Estimated by a model fitted to DFT

compound & functional & remark & interface separation energy [J m-2] \\
\hline
I4/m Zr5Te4(110) on Fd-3m MgIn2S4(100) & estimated r²SCAN+rVV10 & this method failed a lab check: work of separation & 0.85 \\